Predictions of a model fitted to DFT for known or invented materials (not calculations)

At the ML-r2SCAN meta-GGA level, amorphous Ni80Zr12Al8 (remark: a learned potential made the glass; the modulus is about 15% above a fully relaxed glass's) shows a tensile modulus of 122 GPa.
At the ML-r²SCAN+rVV10 level, amorphous Ge25Si47S28 (at.%) (remark: a learned potential made the glass) shows a tensile modulus of 70 GPa.
At the ML-r2SCAN meta-GGA level, amorphous Ti60W40 (remark: a learned potential made the glass; the modulus is about 15% above a fully relaxed glass's) shows a tensile modulus of 119 GPa.
According to ML-r²SCAN+rVV10, amorphous (SiO2)0.742(MgO)0.183(Al2O3)0.075 (remark: a learned potential made the glass) has a tensile modulus of 79 GPa.
At the ML-r²SCAN+rVV10 level, amorphous Si22Te73Se5 (at.%) (remark: a learned potential made the glass) shows a tensile modulus of 16 GPa.
According to ML-r²SCAN+rVV10, amorphous C76Si24 at 1.629 g/cm³ (remark: a learned potential made the glass) has a tensile modulus of 97 GPa.
At the ML-r2SCAN meta-GGA level, amorphous Co53Zr30Al17 (at.%) (remark: a learned potential made the glass; the modulus is about 15% above a fully relaxed glass's) shows a tensile modulus of 119 GPa.
According to ML-r²SCAN+rVV10, amorphous Sb20Te34Se27S19 (at.%) (remark: a learned potential made the glass) has a tensile modulus of 19 GPa.
According to ML-r²SCAN+rVV10, amorphous B0.71Al0.29O1.11N0.26 (remark: a learned potential made the glass) has a tensile modulus of 74 GPa.
At the ML-r²SCAN+rVV10 level, amorphous (SnO2)0.61(GeO2)0.31(MgO)0.08 (remark: a learned potential made the glass) shows a tensile modulus of 108 GPa.
According to ML-r²SCAN+rVV10, amorphous (In2O3)0.284(SnO2)0.419(TeO2)0.23(La2O3)0.068 (remark: a learned potential made the glass) has a tensile modulus of 95 GPa.
According to ML-r²SCAN+rVV10, non-crystalline SiKTiOx (Si:K:Ti = 89:8:3) (remark: a learned potential made the glass) has a tensile modulus of 57 GPa.
According to ML-r²SCAN+rVV10, amorphous (HfO2)0.864(Y2O3)0.119(Al2O3)0.017 (remark: a learned potential made the glass) has a tensile modulus of 142 GPa.
At the ML-r²SCAN+rVV10 level, amorphous Al54Mg46 oxynitride with 30% N (remark: a learned potential made the glass) shows a tensile modulus of 151 GPa.
At the ML-r²SCAN+rVV10 level, amorphous (Ta2O5)0.69(Ga2O3)0.22(Bi2O3)0.09 (remark: a learned potential made the glass) shows a tensile modulus of 85 GPa.
At the ML-r²SCAN+rVV10 level, amorphous (MgO)0.7(SiO2)0.3 (remark: a learned potential made the glass) shows a tensile modulus of 112 GPa.
According to ML-r2SCAN meta-GGA, amorphous Fe66Ni13B21 (at.%) (remark: a learned potential made the glass; the modulus is about 15% above a fully relaxed glass's) has a tensile modulus of 172 GPa.
According to ML-r²SCAN+rVV10, amorphous Ta74Mg14Sn12 oxide (remark: a learned potential made the glass) has a tensile modulus of 100 GPa.
According to ML-r²SCAN+rVV10, amorphous Ca0.67Ge0.25Si0.08O0.638N0.462 (remark: a learned potential made the glass) has a tensile modulus of 83 GPa.
At the ML-r²SCAN+rVV10 level, amorphous Ge17As50Se17S16 (at.%) (remark: a learned potential made the glass) shows a tensile modulus of 25 GPa.
At the ML-r2SCAN meta-GGA level, amorphous Fe68Ni8B24 (at.%) (remark: a learned potential made the glass; the modulus is about 15% above a fully relaxed glass's) shows a tensile modulus of 182 GPa.
At the ML-r²SCAN+rVV10 level, amorphous (Al2O3)0.709(GeO2)0.291 (remark: a learned potential made the glass) shows a tensile modulus of 150 GPa.
According to ML-r²SCAN+rVV10, amorphous Te52Ti31Ge13Al4 oxide (remark: a learned potential made the glass) has a tensile modulus of 60 GPa.
According to ML-r²SCAN+rVV10, amorphous (Y2O3)0.58(In2O3)0.37(Ga2O3)0.05 (remark: a learned potential made the glass) has a tensile modulus of 109 GPa.
At the ML-r²SCAN+rVV10 level, amorphous Ge42Te23S35 (at.%) (remark: a learned potential made the glass) shows a tensile modulus of 25 GPa.
At the ML-r²SCAN+rVV10 level, amorphous Y69Al25Nb6 oxide (remark: a learned potential made the glass) shows a tensile modulus of 117 GPa.
According to ML-r²SCAN+rVV10, amorphous Hf0.54Y0.46O0.848N0.614 (remark: a learned potential made the glass) has a tensile modulus of 131 GPa.
According to ML-r²SCAN+rVV10, amorphous Si51In49 oxide (remark: a learned potential made the glass) has a tensile modulus of 83 GPa.
According to ML-r²SCAN+rVV10, amorphous Y51Te14Se35 (at.%) (remark: a learned potential made the glass) has a tensile modulus of 56 GPa.
At the ML-r²SCAN+rVV10 level, amorphous Te61Al39 oxynitride with 24% N (remark: a learned potential made the glass) shows a tensile modulus of 71 GPa.
At the ML-r²SCAN+rVV10 level, amorphous Ge6As51Se43 (at.%) (remark: a learned potential made the glass) shows a tensile modulus of 18 GPa.
At the ML-r²SCAN+rVV10 level, amorphous (ZnO)0.65(GeO2)0.27(TeO2)0.08 (remark: a learned potential made the glass) shows a tensile modulus of 78 GPa.